Estimated by a model fitted to DFT

Fm-3m Cu(111) on I4/mmm SrO2(001) | ML-r2SCAN+rVV10 (remark: this method failed a lab check: work of separation) | work of separation 0.77 J/m²
Cmcm La3TaO7(001) on P21/c LaTaO4(001) | ML-r2SCAN+rVV10 | work of separation 1.92 J/m²
1T-PdTe2(0001) on α-Mg3Sb2(0001) | ML-r2SCAN+rVV10 (remark: this method failed a lab check: work of separation) | work of separation 0.69 J/m²
YF3(111) covered by Ce(111) | ML-r2SCAN+rVV10 (remark: this method failed a lab check: a work of adhesion's change between two substrates) | work of separation 1.09 J/m²
cubic Co2MnSi(111) on PuBr3-type DyCl3(001) | ML-r2SCAN+rVV10 (remark: this method failed a lab check: work of separation) | work of separation 0.88 J/m²
hexagonal SrCuAs(0001) on β-PbF2(111) | ML-r2SCAN+rVV10 | work of separation 1.03 J/m²
P6/mmm NbAu2(11-20) on Cmc21 Cs2S3(010) | ML-r2SCAN+rVV10 (remark: this method failed a lab check: work of separation) | work of separation 0.54 J/m²
orthorhombic HfSi(001) on A15 Nb3Au(110) | ML-r2SCAN+rVV10 | work of separation 3.74 J/m²
tetragonal TiGa3(112) on cubic RbI(110) | ML-r2SCAN+rVV10 (remark: this method failed a lab check: work of separation) | work of separation 0.34 J/m²
rhombohedral B6P(01-12) on 1:2 ordered perovskite Ba3MgNb2O9(0001) | ML-r2SCAN+rVV10 | work of separation 1.72 J/m²
SnO(001) covered by Mo(110) | ML-r2SCAN+rVV10 (remark: this method failed a lab check: a work of adhesion's change between two substrates) | work of separation 1.73 J/m²
Pm-3m YPd3(100) on P21/c MoO2(010) | ML-r2SCAN+rVV10 | work of separation 2.17 J/m²
cubic Cu3Au(100) on Th3P4-type Th3Sb4(110) | ML-r2SCAN+rVV10 (remark: this method failed a lab check: work of separation) | work of separation 2.35 J/m²
cubic ZrRu(100) on cubic GaSb(110) | ML-r2SCAN+rVV10 (remark: this method failed a lab check: work of separation) | work of separation 2.9 J/m²
α-Pt2Si(101) on cubic Mo3Ge(100) | ML-r2SCAN+rVV10 | work of separation 3.69 J/m²
P6/mmm FeSn(20-21) on I41/amd SrCu2O2(100) | ML-r2SCAN+rVV10 (remark: this method failed a lab check: work of separation) | work of separation 1.25 J/m²
corundum-structured Ga2O3(11−20) covered by Au(001) | ML-r2SCAN+rVV10 (remark: this method failed a lab check: a work of adhesion's change between two substrates) | work of separation 0.88 J/m²
Fm-3m Ni(111) on I4/mmm Ba3In2O6(001) | ML-r2SCAN+rVV10 (remark: this method failed a lab check: work of separation) | work of separation 0.97 J/m²
cubic ZrRh3(110) on C-type Dy2O3(110) | ML-r2SCAN+rVV10 (remark: this method failed a lab check: work of separation) | work of separation 2.41 J/m²
β-PbF2(111) on orthorhombic Sr2PdO3(001) | ML-r2SCAN+rVV10 | work of separation 0.7 J/m²
tetragonal zirconia-structured HfO2(001) covered by Pt(001) | ML-r2SCAN+rVV10 (remark: this method failed a lab check: a work of adhesion's change between two substrates) | work of separation 1.32 J/m²
hexagonal Ru(10-10) on tetragonal CoGa3(111) | ML-r2SCAN+rVV10 | work of separation 3.85 J/m²
Fm-3m PaN(111) on P63/mmc MoTe2(0001) | ML-r2SCAN+rVV10 (remark: this method failed a lab check: work of separation) | work of separation 1.89 J/m²
Im-3m Fe(110) on Pn-3m Cu2O(110) | ML-r2SCAN+rVV10 (remark: this method failed a lab check: work of separation) | work of separation 2.21 J/m²
I23 Bi12SiO20(110) on Pm-3m Ca3SnO(110) | ML-r2SCAN+rVV10 | work of separation 2.28 J/m²
cubic LuMg(100) on cubic V3Sn(100) | ML-r2SCAN+rVV10 | work of separation 3.2 J/m²
trirutile MgSb2O6(101) on orthorhombic Ag2GeO3(010) | ML-r2SCAN+rVV10 | work of separation 1.56 J/m²
trigonal Nd2O2S(0001) on PbFCl-type NdSF(001) | ML-r2SCAN+rVV10 | work of separation 0.6 J/m²
P-6m2 NbN(10-10) on R3m NiS(11-20) | ML-r2SCAN+rVV10 | work of separation 0.95 J/m²
layered boron nitride-structured BN(0001) covered by CuAu(101) | ML-r2SCAN+rVV10 (remark: this method failed its lab check) | work of separation 0.44 J/m²
hexagonal Cd(0001) on orthorhombic LaCrO3(110) | ML-r2SCAN+rVV10 (remark: this method failed a lab check: work of separation) | work of separation 0.76 J/m²
P213 PtAl(111) on Pbcn W2C(101) | ML-r2SCAN+rVV10 | work of separation 4.46 J/m²